| formula | symmetry | functional | bulk resistivity at room temperature [micro-ohm cm] |
|---|---|---|---|
| RhIn6Bi2 | #189 | ML-PBEsol + spin-orbit coupling | 45.4 |
| Hf10In2AsPdN2 | Fm-3m | ML-PBEsol + spin-orbit coupling | 142 |
| Co3Ag | #86 | ML-PBEsol | 5.3 |
| Ti7S6 | P4/mmm | ML-r2SCAN | 101 |